Neural-network predictions for materials that may not exist.

Crystal & Space group & System & Functional & Remark & Result \\
\hline
LaCuS2 & P2/m & - & ML-r2SCAN meta-GGA & - & hole mass 1.25 m_0 \\
Bi1 Ni1 Sc1 & #62 & Ni–Sc antisite pair, charge: 0 & ML-r2SCAN meta-GGA & - & energy required to interchange two atoms on nearby lattice sites 2.88 eV \\
Al2 Ir1 O5 & #2 & - & ML-r2SCAN meta-GGA & - & ε(0) 13.7 \\
F-43m GaP(111)B on Pm-3m HoHg(100) & - & - & ML-r²SCAN+rVV10 & this method failed a lab check & ideal work of separation 3.23 J m-2 \\
Bi (01-12)/1L-BiOBr contact & - & - & ML-r²SCAN+rVV10 & - & unrelaxed separation energy per unit area 0.25 J m-2 \\
Mg1 Sc2 Se3 & #71 & - & ML-r2SCAN meta-GGA & - & bulk elastic modulus 79 GPa \\
Al4Ag2P5 & P2/m & - & ML-r2SCAN meta-GGA & - & plasma frequency ω_p 2.55 eV \\
interface of GaN with Mg0.25Cd0.0625Zn0.6875O, pseudomorphic on GaN(10−10) & - & - & ML-HSE06 + SOC & this method failed a lab check & conduction band offset of Mg0.25Cd0.0625Zn0.6875O with respect to GaN -0.21 eV \\
Ge2 Nb2 Tc5 & #139 & - & ML-r2SCAN meta-GGA & - & ρ(300 K) 30.8 μΩ-cm \\
Ag–Ge–Se–S glass (14 at.% Ag, 20 at.% Ge, 44 at.% Se and 22 at.% S) & - & - & ML-r²SCAN+rVV10 & a learned potential made the glass & energy of formation -0.12 eV atom⁻¹ \\
Br3 Cu1 Li2 & #36 & - & ML-r2SCAN meta-GGA & - & predicted E_g 2.71 eV \\
In4 O12 Pb3 & #1 & antimony at the lead position & ML-DD-RSH-CAM & further charges may be stable & donor level (+/0) above E_v 2.32 eV \\
N1 Si1 V2 & #129 & (0 0 1) facet & ML-RPBE & - & E_ads(N) from RPBE 0.10 eV \\
In (001)/1L-Bi2Te3 contact & - & - & ML-r²SCAN+rVV10 with HSE06 band edges & this method failed a lab check & φ_Bn -0.75 eV \\
copper (Cu) & - & Ba at infinite dilution & ML-r2SCAN meta-GGA & - & E_sol relative to the pure solute element 4.31 eV \\
lanthanum potassium sodium hafnium oxide glass (K/(La+K+Na+Hf) = 0.19, Na/(La+K+Na+Hf) = 0.14, Hf/(La+K+Na+Hf) = 0.12) & - & - & ML-r²SCAN+rVV10 & a learned potential made the glass & material density 5.78 g/cm³ \\